Machine-learning estimates, not calculations

[ML-r²SCAN+rVV10] cubic CoSi₂ (110)/tetragonal MgF₂ (110) stack (remark: this method failed a lab check: work of separation): work per unit area to separate the interface into two free surfaces = 0.56 J m⁻²
[ML-r²SCAN+rVV10] trigonal Cs₂PtC₂ (10-10)/cubic BaF₂ (111) stack: work per unit area to separate the interface into two free surfaces = 0.19 J m⁻²
[ML-r²SCAN+rVV10] hexagonal VB₂ (10-11)/hexagonal Ru (10-11) stack: work per unit area to separate the interface into two free surfaces = 4.56 J m⁻²
[ML-r²SCAN+rVV10] zinc-blende AlSb (110)/cubic BeS (110) stack: work per unit area to separate the interface into two free surfaces = 0.2 J m⁻²
[ML-r²SCAN+rVV10] F-43m CdS(110) on P21/m TiS3(001): work per unit area to separate the interface into two free surfaces = 0.27 J m⁻²
[ML-r²SCAN+rVV10] Fm-3m TbAs(100) on Cmcm LaRh(111): work per unit area to separate the interface into two free surfaces = 1.65 J m⁻²
[ML-r²SCAN+rVV10] hexagonal TaB₂ (0001)/cubic Rb₂PbCl₆ (111) stack (remark: this method failed a lab check: work of separation): work per unit area to separate the interface into two free surfaces = 2.4 J m⁻²
[ML-r²SCAN+rVV10] orthorhombic YF₃ (010)/monoclinic BiSe₂ (100) stack: work per unit area to separate the interface into two free surfaces = 0.22 J m⁻²
[ML-r²SCAN+rVV10] Fddd TiSi2(001) on I41/amd YSi2(001): work per unit area to separate the interface into two free surfaces = 2.28 J m⁻²
[ML-r²SCAN+rVV10] rhombohedral AlF₃ (10-14)/cubic TiNiSn (110) stack: work per unit area to separate the interface into two free surfaces = 0.97 J m⁻²
[ML-r²SCAN+rVV10] orthorhombic Cs₂P₃ (001)/hexagonal GaN (10-10) stack: work per unit area to separate the interface into two free surfaces = 0.39 J m⁻²
[ML-r²SCAN+rVV10] rhombohedral NaHoS₂ (0001)/cubic Ca₃BiN (110) stack: work per unit area to separate the interface into two free surfaces = 1.3 J m⁻²
[ML-r²SCAN+rVV10] cubic PmPo (100)/hexagonal NiSb (10-11) stack: work per unit area to separate the interface into two free surfaces = 1.74 J m⁻²
[ML-r²SCAN+rVV10] orthorhombic YSi (111)/antifluorite K₂Te (110) stack (remark: this method failed a lab check: work of separation): work per unit area to separate the interface into two free surfaces = 0.58 J m⁻²
[ML-r²SCAN+rVV10] Fm-3m Ag(110) on I-42d CuGaSe2(101) (remark: this method failed a lab check: work of separation): work per unit area to separate the interface into two free surfaces = 1.07 J m⁻²
[ML-r²SCAN+rVV10] cubic TmAu (100)/cubic RbF (100) stack (remark: this method failed a lab check: work of separation): work per unit area to separate the interface into two free surfaces = 0.57 J m⁻²
[ML-r²SCAN+rVV10] tetragonal AgAlSe₂ (110)/tetragonal AgInS₂ (110) stack: work per unit area to separate the interface into two free surfaces = 1.05 J m⁻²
[ML-r²SCAN+rVV10] α-Ga (001)/hexagonal CdSe (0001)B stack (remark: this method failed a lab check: work of separation): work per unit area to separate the interface into two free surfaces = 0.88 J m⁻²
[ML-r²SCAN+rVV10] vacancy-ordered double perovskite Cs₂ZrCl₆ (100)/orthorhombic InBr (010) stack: work per unit area to separate the interface into two free surfaces = 0.14 J m⁻²
[ML-r²SCAN+rVV10] orthorhombic PtGe₂ (010)/orthorhombic V₂MoO₈ (010) stack (remark: this method failed a lab check: work of separation): work per unit area to separate the interface into two free surfaces = 1.24 J m⁻²
[ML-r²SCAN+rVV10] monoclinic CoGe (110)/D03 Fe₃Al (100) stack: work per unit area to separate the interface into two free surfaces = 3.98 J m⁻²
[ML-r²SCAN+rVV10] bcc K (111)/hexagonal Pd₂Si (0001) stack: work per unit area to separate the interface into two free surfaces = 1.23 J m⁻²
[ML-r²SCAN+rVV10] I4/mmm Gd2BiO2(103) on I4/mmm MoSi2(001): work per unit area to separate the interface into two free surfaces = 1.62 J m⁻²
[ML-r²SCAN+rVV10] hexagonal Mo₂GaC (0001)/tetragonal Co₂B (211) stack: work per unit area to separate the interface into two free surfaces = 5.47 J m⁻²
[ML-r²SCAN+rVV10] trigonal Sc₂C (0001)/tetragonal Nb₂₁S₈ (100) stack: work per unit area to separate the interface into two free surfaces = 2.79 J m⁻²
[ML-r²SCAN+rVV10] cubic VH₂ (110)/L10 NbIr (110) stack: work per unit area to separate the interface into two free surfaces = 4.31 J m⁻²
[ML-r²SCAN+rVV10] cubic Ir (111)/trigonal CaZn₂As₂ (0001) stack (remark: this method failed a lab check: work of separation): work per unit area to separate the interface into two free surfaces = 2.26 J m⁻²
[ML-r²SCAN+rVV10] cubic MgAu (100)/monoclinic TaSb₂ (20-1) stack: work per unit area to separate the interface into two free surfaces = 1.72 J m⁻²
[ML-r²SCAN+rVV10] cubic SrMnO₃ (100)/rhombohedral PrAlO₃ (01-12) stack: work per unit area to separate the interface into two free surfaces = 2.45 J m⁻²
[ML-r²SCAN+rVV10] I4/mcm CoSn2(110) on P2/c ScTaO4(010) (remark: this method failed a lab check: work of separation): work per unit area to separate the interface into two free surfaces = 0.54 J m⁻²
[ML-r²SCAN+rVV10] K (110)/anti-rutile-type Ti₂N (110) (remark: this method has passed no lab check, and failed one on pairs that react): reversible work per unit area to separate the interface into two free surfaces = 1.01 J m⁻²
[ML-r²SCAN+rVV10] tetragonal TiAl (001)/antiperovskite Ti₃InN (100) stack: work per unit area to separate the interface into two free surfaces = 3.82 J m⁻²